PdAs2 on Si(110), with Sr segregated at the interface by ML-r2SCAN with HSE06 band edges (remark: this method failed a lab check) -> electron barrier 0.54 eV
ZrIr2 on InAlP2(110) by ML-r2SCAN with HSE06 band edges (remark: this method failed a lab check) -> electron barrier 0.88 eV
NiZn on GaAs(110) by ML-r2SCAN with HSE06 band edges (remark: this method failed a lab check) -> electron barrier 0.58 eV
Ir2Si on diamond(110) by ML-r2SCAN with HSE06 band edges (remark: this method failed a lab check) -> electron barrier 4.48 eV
Ti3Au on BP(001) by ML-r2SCAN with HSE06 band edges (remark: this method failed a lab check) -> electron barrier 0.85 eV
Hf2Ga3 on ZnS(001) by ML-r2SCAN with HSE06 band edges (remark: this method failed a lab check) -> electron barrier 1.12 eV
Ta2B on 6H-SiC(000-1) by ML-r2SCAN with HSE06 band edges (remark: this method failed a lab check) -> electron barrier 1.06 eV
HfNi2Ga on InGaP2(110) by ML-r2SCAN with HSE06 band edges (remark: this method failed a lab check) -> electron barrier 0.73 eV
CoIn2 on AlGaAs2(001) by ML-r2SCAN with HSE06 band edges (remark: this method failed a lab check) -> electron barrier 1.00 eV
V3Sb on SiGe(001) by ML-r2SCAN with HSE06 band edges (remark: this method failed a lab check) -> electron barrier 0.64 eV
HfRh on InAlAs2(001) by ML-r2SCAN with HSE06 band edges (remark: this method failed a lab check) -> electron barrier 0.45 eV
Tl on AlGaN2(0001) by ML-r2SCAN with HSE06 band edges (remark: this method failed a lab check) -> electron barrier 1.19 eV